Ho2SiO4S (Pbcm) by ML-r2SCAN meta-GGA (remark: without LO-TO splitting) -> highest zone-center phonon 1007 cm-1
PbN4H8Cl2 (C2/m) by ML-r2SCAN+rVV10 (remark: without LO-TO splitting) -> highest zone-center phonon 3638 cm-1
SnRaO3 (Pm-3m) by ML-r2SCANh (remark: without LO-TO splitting) -> highest zone-center phonon 572 cm-1
KCdAlF6 (P2/m) by ML-r2SCAN meta-GGA (remark: without LO-TO splitting) -> highest zone-center phonon 659 cm-1
CoC3 (Im-3) by ML-r2SCAN meta-GGA (remark: without LO-TO splitting) -> highest zone-center phonon 1457 cm-1
Bi7AlV24O72 (C2) by ML-r2SCAN meta-GGA (remark: without LO-TO splitting) -> highest zone-center phonon 1060 cm-1
ZrCu2Sr2S5 (C2/m) by ML-r2SCAN meta-GGA (remark: without LO-TO splitting) -> highest zone-center phonon 330 cm-1
RhCs2Cl4F2 (P4_2/mcm) by ML-r2SCAN meta-GGA (remark: without LO-TO splitting) -> highest zone-center phonon 510 cm-1
Ba2AlCoO5 (P21/m) by ML-r2SCAN+U (remark: without LO-TO splitting) -> highest zone-center phonon 817 cm-1
TiAgCl5 (C2/c) by ML-r2SCAN meta-GGA (remark: without LO-TO splitting) -> highest zone-center phonon 369 cm-1
Mn3ZnF8 (C222) by ML-r2SCAN+U (remark: without LO-TO splitting) -> highest zone-center phonon 467 cm-1
MoYSr2O6 (Fm-3m) by ML-r2SCAN+U (remark: without LO-TO splitting) -> highest zone-center phonon 829 cm-1
AgCuZnSnS4 (I-4) by ML-r2SCAN+rVV10 (remark: without LO-TO splitting) -> highest zone-center phonon 342 cm-1
Zr3Li3K2Ge6TeN13 (P-1) by ML-r2SCAN meta-GGA (remark: without LO-TO splitting) -> highest zone-center phonon 840 cm-1
FeMgO2Cl (P1) by ML-r2SCAN+U (remark: without LO-TO splitting) -> highest zone-center phonon 647 cm-1
MnBi2S4 (Pmma) by ML-r2SCAN+rVV10 (remark: without LO-TO splitting) -> highest zone-center phonon 314 cm-1
V3NiAl2N (Fd-3m) by ML-r2SCAN meta-GGA (remark: without LO-TO splitting) -> highest zone-center phonon 627 cm-1
Sr3As4Te4 (Pmn2_1) by ML-r2SCAN+rVV10 (remark: without LO-TO splitting) -> highest zone-center phonon 244 cm-1
U3MnK2O11 (R-3c) by ML-r2SCAN+U (remark: without LO-TO splitting) -> highest zone-center phonon 798 cm-1
SbO5As (P2_12_12_1) by ML-r2SCAN meta-GGA (remark: without LO-TO splitting) -> highest zone-center phonon 971 cm-1
Al2GeO4 (Ama2) by ML-r2SCAN meta-GGA (remark: without LO-TO splitting) -> highest zone-center phonon 958 cm-1
Mn4TePt2O13 (P-1) by ML-r2SCAN+U (remark: without LO-TO splitting) -> highest zone-center phonon 715 cm-1
CaSbO2N (Pmc2_1) by ML-r2SCAN meta-GGA (remark: without LO-TO splitting) -> highest zone-center phonon 832 cm-1
YScSn4S10 (P63/mmc) by ML-r2SCAN meta-GGA (remark: without LO-TO splitting) -> highest zone-center phonon 354 cm-1